A fitted model's guesses for materials that may not exist.

ML-DFT (r2SCAN) run on O-terminated diamond(001)/Ta₂AlC interface finished: interfacial energy per unit area (γ_int) = -3.98 J m-2
ML-DFT (r2SCAN) run on Ga₂AsSb(110)/Sc₅Si₃ interface finished: interfacial energy per unit area (γ_int) = -0.23 J m-2
ML-DFT (r2SCAN) run on CdTe(001)/La₂Sn₅ interface finished: interfacial energy per unit area (γ_int) = -0.41 J m-2
ML-DFT (r2SCAN) run on Re2P on diamond(001) finished: interfacial energy per unit area (γ_int) = 4.13 J m-2
ML-DFT (r2SCAN) run on Ga₂AsSb(001)/PtSi interface finished: interfacial energy per unit area (γ_int) = 0.52 J m-2
ML-DFT (r2SCAN) run on CdSe(0001)/ScIr₂ interface finished: interfacial energy per unit area (γ_int) = 0.02 J m-2
ML-DFT (r2SCAN) run on WIr on AlGaN2(0001) finished: interfacial energy per unit area (γ_int) = 2.23 J m-2
ML-DFT (r2SCAN) run on ZnS(110)/TaGe₂ interface finished: interfacial energy per unit area (γ_int) = 1.16 J m-2
ML-DFT (r2SCAN) run on diamond(111)/PdCu interface finished: interfacial energy per unit area (γ_int) = 3.78 J m-2
ML-DFT (r2SCAN) run on GaAs(110)/Zr₂Ni interface finished: interfacial energy per unit area (γ_int) = -0.45 J m-2
ML-DFT (r2SCAN) run on CdSe(000-1)/Ir₂Si interface finished: interfacial energy per unit area (γ_int) = 1.22 J m-2
ML-DFT (r2SCAN) run on PdIn on diamond(110) finished: interfacial energy per unit area (γ_int) = 4.65 J m-2
ML-DFT (r2SCAN) run on Si(001)/ZrCu₅ interface finished: interfacial energy per unit area (γ_int) = 0.41 J m-2
ML-DFT (r2SCAN) run on InAlAs₂(001)/Ru₂Si interface finished: interfacial energy per unit area (γ_int) = 1.11 J m-2
ML-DFT (r2SCAN) run on 6H-SiC(000-1)/Zr interface finished: interfacial energy per unit area (γ_int) = -0.79 J m-2
ML-DFT (r2SCAN) run on PtSi on diamond(110) finished: interfacial energy per unit area (γ_int) = 3.90 J m-2
ML-DFT (r2SCAN) run on ZnO(0001)/CoSi interface finished: interfacial energy per unit area (γ_int) = 0.86 J m-2
ML-DFT (r2SCAN) run on BeTe(001)/YSb interface finished: interfacial energy per unit area (γ_int) = 0.04 J m-2
ML-DFT (r2SCAN) run on YSb on ZnO(10-10) finished: interfacial energy per unit area (γ_int) = -1.89 J m-2
ML-DFT (r2SCAN) run on BP(001)/Zr₅Si₃ interface finished: interfacial energy per unit area (γ_int) = 0.95 J m-2
ML-DFT (r2SCAN) run on Si(110)/Zr₅Ge₃ interface finished: interfacial energy per unit area (γ_int) = 0.47 J m-2
ML-DFT (r2SCAN) run on Si(001)/CuAl interface finished: interfacial energy per unit area (γ_int) = 1.19 J m-2
ML-DFT (r2SCAN) run on Si(111)/LaS interface, with interfacial F finished: interfacial energy per unit area (γ_int) = -0.68 J m-2
ML-DFT (r2SCAN) run on 6H-SiC(0001)/TiGa₃ interface finished: interfacial energy per unit area (γ_int) = 1.54 J m-2